Al3Sc(111) on MgWO4(−111) (wolframite structure) by ML-r2SCAN+rVV10 with HSE06 band edges => Schottky barrier Φn 0.54 eV
Ta (Im-3m), dilute Ba solute by ML-r²SCAN => solution energy relative to the elemental solute 5.01 eV
a-InSbSe (atomic ratio In:Sb:Se = 4:13:83) by ML-r2SCAN+rVV10 (remark: a learned potential made the glass) => Young modulus 15.7 GPa
LaCuTe2 (P3m1) by ML-r²SCAN => electronic contribution to the dielectric constant from r2SCAN 10.4
ML BiOCl/1T-TaS2 by ML-r2SCAN+rVV10 => energy per unit area to separate the interface into unrelaxed slabs 0.23 J/m^2
Re2P/AlGaN2(0001) Schottky contact by ML-r2SCAN with HSE06 band edges (remark: this method failed a lab check) => Schottky barrier Φn 1.55 eV
ML SnSe2/PtTe by ML-r2SCAN+rVV10 with HSE06 band edges (remark: this method failed a lab check) => Schottky barrier Φn 0.17 eV
Zr4Cu3Bi8 (P-4m2), (001) surface plane by ML-BEEF-vdW, on RPBE's structures => ΔE_CO* (BEEF-vdW) -0.79 eV
YZrAsS5 (P-1) by ML-r2SCAN+rVV10 => hole effective mass mh* 1.36 m_0
β-Al0.75Ga1.25O3/β-Al1.5In0.5O3 heterojunction on β-Al0.5In0.25Ga1.25O3(−201) by an ML model of a dielectric-dependent hybrid + spin-orbit coupling (remark: this method failed a lab check) => ΔEv (β-Al0.75Ga1.25O3 relative to β-Al1.5In0.5O3) 0.00 eV
amorphous Ti72Al28 oxide by ML-r2SCAN+rVV10 (remark: a learned potential made the glass) => Young modulus 135 GPa
Fd-3m LiZn(100) on P-3m1 SnS2(0001) by ML-r2SCAN+rVV10 (remark: this method failed a lab check) => ideal work of separation 1.91 J/m^2
amorphous Te85Pb10Zr5 oxide by ML-r2SCAN+rVV10 (remark: a learned potential made the glass) => formation energy E_f -1.24 eV/atom
RhSn2/Ge(111) Schottky contact by ML-r²SCAN => interface energy 0.64 J/m^2
Pt(111)/Si-ended La2SiO5(010) (X1 oxyorthosilicate structure) interface by ML-r2SCAN+rVV10 (remark: this method failed a lab check) => ideal work of separation 1.01 J/m^2
Ta4CrAuC3 (P3m1) by ML-r²SCAN => bulk modulus B0 230 GPa